According to ML-DFT-r2SCAN, CsAu2In3 [P-3m1] has a spin-orbit-corrected cohesive energy E_coh of 2.74 eV atom⁻¹. At the ML-DFT-r2SCAN level, Ba3CuSn2 [P-43m] shows a spin-orbit-corrected cohesive energy E_coh of 3.19 eV atom⁻¹. According to ML-DFT-r2SCAN, HfSc3Cu2 [P4/mmm, No. 123] has a spin-orbit-corrected cohesive energy E_coh of 4.47 eV atom⁻¹. At the ML-DFT-r2SCAN level, BaTe7Sb2P2 [C2/m, No. 12] shows a spin-orbit-corrected cohesive energy E_coh of 2.68 eV atom⁻¹. According to ML-r2SCAN+rVV10, ReTcTe4 [P-1, No. 2] has a spin-orbit-corrected cohesive energy E_coh of 4.03 eV atom⁻¹. At the ML-DFT-r2SCAN level, TiPd2In2 [Pmmn, No. 59] shows a spin-orbit-corrected cohesive energy E_coh of 4.02 eV atom⁻¹. According to ML-DFT-r2SCAN, Hf2Ti2Nb10MoIr [P31m, No. 157] has a spin-orbit-corrected cohesive energy E_coh of 6.15 eV atom⁻¹. According to ML-DFT-r2SCAN, Ag3OI [R3, No. 146] has a spin-orbit-corrected cohesive energy E_coh of 2.72 eV atom⁻¹. According to ML-DFT-r2SCAN, V3NiRu2 [Cmmm, No. 65] has a spin-orbit-corrected cohesive energy E_coh of 5.39 eV atom⁻¹. At the ML-DFT-r2SCAN level, Ru8Fe4Ge [Pm, No. 6] shows a spin-orbit-corrected cohesive energy E_coh of 5.40 eV atom⁻¹. At the ML-DFT-r2SCAN level, Sr3LaIr8 [R3m, No. 160] shows a spin-orbit-corrected cohesive energy E_coh of 5.50 eV atom⁻¹. According to ML-DFT-r2SCAN, Rh4IrGa5 [P4/mmm] has a spin-orbit-corrected cohesive energy E_coh of 4.78 eV atom⁻¹. According to ML-DFT-r2SCAN, La2CuZn7 [P-4m2, No. 115] has a spin-orbit-corrected cohesive energy E_coh of 2.52 eV atom⁻¹. According to ML-DFT-r2SCAN, MnNi2Rh [P4/mmm, No. 123] has a spin-orbit-corrected cohesive energy E_coh of 4.58 eV atom⁻¹. At the ML-DFT-r2SCAN level, Pd7Te [Fm-3m] shows a spin-orbit-corrected cohesive energy E_coh of 3.99 eV atom⁻¹. At the ML-DFT-r2SCAN level, BaMgRhZn2 [Imm2, No. 44] shows a spin-orbit-corrected cohesive energy E_coh of 2.66 eV atom⁻¹. According to ML-DFT-r2SCAN, BaV2Si4SnGeAu2 [Pmmn, No. 59] has a spin-orbit-corrected cohesive energy E_coh of 4.36 eV atom⁻¹. According to ML-DFT-r2SCAN, NbRuRhZn [Pmmm, No. 47] has a spin-orbit-corrected cohesive energy E_coh of 5.23 eV atom⁻¹. According to ML-DFT-r2SCAN, Y2Bi3Ga4Sn [P-4m2, No. 115] has a spin-orbit-corrected cohesive energy E_coh of 3.06 eV atom⁻¹. According to ML-r2SCAN+rVV10, In5SbTe4 [I4/mmm, No. 139] has a spin-orbit-corrected cohesive energy E_coh of 2.74 eV atom⁻¹. According to ML-DFT-r2SCAN, Sr2YMg3Al6PtRh2 [Amm2, No. 38] has a spin-orbit-corrected cohesive energy E_coh of 3.95 eV atom⁻¹. According to ML-r2SCAN+rVV10, GaSb3S6 [Cmc21] has a spin-orbit-corrected cohesive energy E_coh of 3.33 eV atom⁻¹. At the ML-DFT-r2SCAN level, Ag12Rh2Ga7 [P-6, No. 174] shows a spin-orbit-corrected cohesive energy E_coh of 3.18 eV atom⁻¹. According to ML-DFT-r2SCAN, Cr2ZrNi2Pd2Sb4 [Pm, No. 6] has a spin-orbit-corrected cohesive energy E_coh of 3.99 eV atom⁻¹. According to ML-DFT-r2SCAN, Hf8TeAs8Se3O48 [P1] has a spin-orbit-corrected cohesive energy E_coh of 5.23 eV atom⁻¹. According to ML-r2SCAN+rVV10, UV2Te6 [C2/m] has a spin-orbit-corrected cohesive energy E_coh of 3.80 eV atom⁻¹. According to ML-DFT-r2SCAN, Ca2InSn5 [Pbam, No. 55] has a spin-orbit-corrected cohesive energy E_coh of 3.05 eV atom⁻¹. According to ML-DFT-r2SCAN, CoIn5 [R32, No. 155] has a spin-orbit-corrected cohesive energy E_coh of 2.53 eV atom⁻¹. According to ML-DFT-r2SCAN, Sc8P3Te4Se [R-3m] has a spin-orbit-corrected cohesive energy E_coh of 4.89 eV atom⁻¹. According to ML-r2SCAN+rVV10, Y3Ac3ZrTe8 [R-3m, No. 166] has a spin-orbit-corrected cohesive energy E_coh of 4.83 eV atom⁻¹. According to ML-DFT-r2SCAN, CaZn2AlSi [I-4m2, No. 119] has a spin-orbit-corrected cohesive energy E_coh of 2.96 eV atom⁻¹. According to ML-r2SCAN+rVV10, NaB6C6N12H30I [R-3, No. 148] has a spin-orbit-corrected cohesive energy E_coh of 4.27 eV atom⁻¹.